Surrogate-model predictions for real and hypothetical materials:

Task: estimate the ML-HSE06 hybrid DFT result for the (110) surface of BaPdC2 (P41) (from the bulk band edges).
Answer: ionization potential 3.31 eV

Task: estimate the ML-r2SCAN meta-GGA result for the (010) surface of SrAsF5 (Pbcm) (from the bulk band edges).
Answer: ionization potential 7.70 eV

Q: What does ML-r2SCAN meta-GGA give for BaMo₂O₇(010) (P2₁/c) (from the bulk band edges)?
A: The ionization potential is 7.77 eV.

Q: What does ML-r2SCAN meta-GGA give for the (001) surface of Ag2BeSnS4 (I-42m) (from the bulk band edges)?
A: The ionization potential is 4.85 eV.

Task: estimate the ML-r²SCAN+U result for the (100) surface of Sr2Co(AsO4)2 (P21/c) (from the bulk band edges).
Answer: ionization potential 6.01 eV

Task: estimate the ML-r2SCAN meta-GGA result for the (30-2) surface of LiGaSi2O6 (C2/c) (from the bulk band edges).
Answer: ionization potential 8.53 eV

Task: estimate the ML-HSE06 hybrid DFT result for Ba₃ZrO₅(100) (I4/mcm) (from the bulk band edges).
Answer: ionization potential 2.90 eV

Task: estimate the ML-HSE06 hybrid DFT result for Bi₂S₃(121) (P1̄) (from the bulk band edges).
Answer: ionization potential 5.93 eV

Q: What does ML-r²SCAN+U give for MgNb₂O₆(110) (Pbcn) (from the bulk band edges)?
A: The ionization potential is 7.70 eV.

Q: What does ML-r²SCAN+rVV10 give for CuSiO₃(001) (Pmma) (from the bulk band edges)?
A: The ionization potential is 6.82 eV.

Q: What does ML-r2SCAN meta-GGA give for Rb₂BeO₂(111) (C2/m) (from the bulk band edges)?
A: The ionization potential is 2.82 eV.

Q: What does ML-r2SCAN meta-GGA give for the (100) surface of In3TaTe4 (I-43m) (from the bulk band edges)?
A: The ionization potential is 5.20 eV.

Task: estimate the ML-HSE06 hybrid DFT result for the (001) surface of CaGa4Ag2Sn2S11 (P-1) (from the bulk band edges).
Answer: ionization potential 5.84 eV

Task: estimate the ML-r2SCAN meta-GGA result for Ga₄SiC₄(213̄0) (P6₃mc) (from the bulk band edges).
Answer: ionization potential 4.55 eV

Q: What does ML-HSE06 hybrid DFT give for EuCu₂O₄(110) (C2/c) (from the bulk band edges)?
A: The ionization potential is 6.27 eV.

Q: What does ML-HSE06 hybrid DFT give for Ba₃PN(100) (Pnma) (from the bulk band edges)?
A: The ionization potential is 1.97 eV.